crystal, space group, theory, ordinary refractive index at 589 nm
SrCo3Nb2O8(OH)2, R-3m, ML-r²SCAN+U shifted to the HSE06 gap, 2.01
BaCrF6V, P-31c, ML-r²SCAN+U shifted to the HSE06 gap, 1.53
K2O12SrV4, I-4, ML-r²SCAN shifted to the HSE06 gap, 1.93
F6GeZn2, P-31m, ML-r²SCAN shifted to the HSE06 gap, 1.69
Co3H2O10SV2, R-3m, ML-r²SCAN+U shifted to the HSE06 gap, 2.05
CsFrI2, R-3m, ML-r²SCAN shifted to the HSE06 gap + spin-orbit coupling, 1.75
AgGa5S4Te4, P-42m, ML-r²SCAN shifted to the HSE06 gap, 2.98
CoFeLa2O6, R-3, ML-r²SCAN+U shifted to the HSE06 gap, 2.46
NaIrTeO6, P312, ML-r²SCAN shifted to the HSE06 gap, 2.29
Cl2F16O8Pb9, R-3, ML-r²SCAN shifted to the HSE06 gap + spin-orbit coupling, 1.84
GaLaSe2, R-3m, ML-r²SCAN+rVV10 shifted to the HSE06 gap, 3.32
CuIrO6Ta, P4_2nm, ML-r²SCAN shifted to the HSE06 gap, 2.81
B2F6Po, P3_1, ML-r²SCAN+rVV10 shifted to the HSE06 gap, 1.80
Ca2O12Te3, R-3, ML-r²SCAN+U shifted to the HSE06 gap, 1.83
GeMn2O4, P4_122, ML-r²SCAN+U shifted to the HSE06 gap, 2.00
AsCaEuF, P4/nmm, ML-r²SCAN shifted to the HSE06 gap, 2.75
Li2ReBr5F, I4mm, ML-r²SCAN+rVV10 shifted to the HSE06 gap, 2.12
TeAt, P-3m1, ML-r²SCAN shifted to the HSE06 gap + spin-orbit coupling, 4.29
Be2Br6Cd, P-31m, ML-r²SCAN+U+rVV10 shifted to the HSE06 gap, 1.95
As5Ca8I, I-4, ML-r²SCAN+rVV10 shifted to the HSE06 gap, 3.25
Ca3MoO9Rh2, P6_3/mmc, ML-r²SCAN shifted to the HSE06 gap, 2.91
KCu(GeO3)2, R-3, ML-r²SCAN shifted to the HSE06 gap, 2.19
Al2Ca2Te5, R-3, ML-r²SCAN+rVV10 shifted to the HSE06 gap, 2.70
Cd2Cs3F8K, P-3m1, ML-r²SCAN+rVV10 shifted to the HSE06 gap, 1.48